ML-r2SCAN shifted to the HSE06 gap gives Ga$_2$O$_2$Se [Immm, orthorhombic] a static electronic birefringence of 0.3.
ML-r2SCAN shifted to the HSE06 gap predicts that In$_2$CoS$_4$ [I$\bar{4}$2m, tetragonal] has a static electronic birefringence of 0.05.
ML-r2SCAN shifted to the HSE06 gap gives MgK$_2$O$_4$ [I4$_1$/a, tetragonal] a static electronic birefringence of 0.08.
ML-r2SCAN+rVV10 shifted to the HSE06 gap predicts that AsH$_4$YF$_4$ [Pnma, orthorhombic] has a static electronic birefringence of 0.05.
ML-r2SCAN shifted to the HSE06 gap + SOC gives PtSrO$_3$ [Pbca, orthorhombic] a static electronic birefringence of 0.25.
ML-r2SCAN shifted to the HSE06 gap predicts that TlRbSiO$_3$ [Cmcm, orthorhombic] has a static electronic birefringence of 0.04.
ML-r2SCAN+U+rVV10 shifted to the HSE06 gap gives V$_3$Mn$_4$Mg$_6$Li$_6$Cl$_{34}$ [P4/mbm, tetragonal] a static electronic birefringence of 0.012.
ML-r2SCAN+rVV10 shifted to the HSE06 gap predicts that orthorhombic Bi₃Nb₃LiRb₉S₁₇ [Immm, no. 71] has a static electronic birefringence of 0.10.
ML-r2SCAN shifted to the HSE06 gap gives Bi2(SO4)(TeO3)2 [C2/c] a static electronic birefringence of 0.10.
ML-r2SCAN+rVV10 shifted to the HSE06 gap predicts that Ca$_2$SeI$_2$ [R$\bar{3}$m, rhombohedral] has a static electronic birefringence of 0.016.
ML-r2SCAN shifted to the HSE06 gap gives CsLaDy3CrO8 [P-1] a static electronic birefringence of 0.05.
ML-r2SCAN shifted to the HSE06 gap predicts that CuScW2O8 [C2/c] has a static electronic birefringence of 0.3.
ML-r2SCAN+rVV10 shifted to the HSE06 gap predicts that C$_3$H$_8$O$_6$P$_2$Mg [P2$_1$/c, monoclinic] has a static electronic birefringence of 0.024.
ML-r2SCAN shifted to the HSE06 gap gives HfScAgS$_4$ [Imma, orthorhombic] a static electronic birefringence of 0.05.
ML-r2SCAN shifted to the HSE06 gap gives NbO$_5$V [Pnnm, orthorhombic] a static electronic birefringence of 0.05.
ML-r2SCAN+rVV10 shifted to the HSE06 gap predicts that MgSrBaS$_3$ [Pnma, orthorhombic] has a static electronic birefringence of 0.012.
ML-r2SCAN shifted to the HSE06 gap predicts that LiTl2F7 [Cmmm] has a static electronic birefringence of 0.05.
ML-r2SCAN shifted to the HSE06 gap predicts that LiAg$_2$F$_6$ [P2$_1$/c, monoclinic] has a static electronic birefringence of 0.5.
ML-r2SCAN shifted to the HSE06 gap gives LiPtF3 [Immm] a static electronic birefringence of 0.20.
ML-r2SCAN+rVV10 shifted to the HSE06 gap predicts that Al$_2$Nd$_2$Sr$_4$S$_3$O$_7$ [P1, triclinic] has a static electronic birefringence of 0.04.
ML-r2SCAN+rVV10 shifted to the HSE06 gap predicts that Rb2Bi2PaS6 [C2/m] has a static electronic birefringence of 0.20.
ML-r2SCAN+rVV10 shifted to the HSE06 gap gives C$_{11}$H$_{18}$Ta$_4$O$_2$Ru$_2$ [P$\bar{1}$, triclinic] a static electronic birefringence of 0.15.
ML-r2SCAN+rVV10 shifted to the HSE06 gap predicts that Au$_6$Tl$_6$Y$_2$S$_{15}$ [C222$_1$, orthorhombic] has a static electronic birefringence of 0.21.
ML-r2SCAN shifted to the HSE06 gap gives Ag$_2$SrPoO$_6$ [P2$_1$/c, monoclinic] a static electronic birefringence of 0.4.
ML-r2SCAN+rVV10 shifted to the HSE06 gap predicts that Ta(O2)F5 [Imm2] has a static electronic birefringence of 0.08.
ML-r2SCAN shifted to the HSE06 gap predicts that Ba6Sc2Nb3GaO18 [C2/m] has a static electronic birefringence of 0.013.
ML-r2SCAN shifted to the HSE06 gap gives Tm4Sc2S6O3 [Pm] a static electronic birefringence of 0.11.
ML-r2SCAN+U shifted to the HSE06 gap predicts that CaZnLi$_2$F$_6$ [P2$_1$/c, monoclinic] has a static electronic birefringence of 0.007.
ML-r2SCAN+rVV10 shifted to the HSE06 gap predicts that C$_8$H$_{10}$CuN$_6$In$_2$ [P$\bar{1}$, triclinic] has a static electronic birefringence of 0.11.
ML-r2SCAN shifted to the HSE06 gap predicts that scheelite thorium orthogermanate has a static electronic birefringence of 0.023.
ML-r2SCAN+rVV10 shifted to the HSE06 gap predicts that C$_8$H$_6$Br$_2$Cl$_2$PtN$_4$ [P2$_1$/c, monoclinic] has a static electronic birefringence of 0.3.
ML-r2SCAN shifted to the HSE06 gap + SOC gives NaBa2PuO6 [P21] a static electronic birefringence of 0.019.